Approximate values: calculated results with some random noise added.

Within approximate DFT-r2SCAN, the activation barrier for 3D migration (upper bound) for migration of the Sn_Al–V_Al pair in θ-aluminum oxide (C2/m, -2 charge state) (remark: The r2SCAN search in the smaller supercell gave a path whose top lies 0.3 eV above this path's highest saddle in that same cell) comes to about 3.95 eV.
Based on approximate DFT-r2SCAN, the activation barrier for 3D migration (upper bound) for migration of the Mg_Hf–V_Hf pair in monoclinic hafnia (P2₁/c, -6 charge state) (remark: The guest and the vacancy have formal charges of one sign, so they may repel, and be kept together only by the definition) is estimated at 3.56 eV.
For Fe migration by the vacancy mechanism in AlN (P63mc, wurtzite, on Al's site, paired with a vacancy of Al, charge -3, unpaired electrons: 5), the activation barrier for 3D migration (upper bound) at the approximate DFT-r2SCAN level of theory is 2.42 eV.
Note on migration of the Hf_Ti–V_Ti pair in rutile titanium dioxide (P4₂/mnm, -4 charge state): activation barrier for 3D migration (upper bound) with approximate DFT-r2SCAN is about 3.58 eV.
The entry for interstitial B (Bᵢ) diffusion in monoclinic hafnia (P2₁/c, +3 charge state) records the approximate DFT-r2SCAN upper bound on the migration barrier in the (1 0 0) plane as 1.06 eV.
Turning to interstitial Ru (Ruᵢ) diffusion in ordered zinc-blende InGaAs₂ (P4̄m2, +2 charge state) (remark: At the highest saddle the closed shell isn't the lowest electronic state; If the spin changes on the way, to 2 unpaired electrons, the barrier in r2SCAN could be as low as 0.74 eV; If the spin changes on the way, to 2 unpaired electrons, the barrier in HSE06 could be as low as 0.81 eV), the approximate DFT-r2SCAN activation barrier for 3D migration (upper bound) amounts to 0.95 eV.
